compound	space group	method	estimated band gap [eV]
KScGeBr₃Cl₃	P2₁/c, #14	ML-DFT-HSE06	3.94